Machine-learning estimates, not calculations

At the ML-estimated HSE level, a Ga–H defect pair (Ga_{N}–Hᵢ) in GaN shows a binding energy (positive if they attract) (between neutral defects) of 2.2 eV.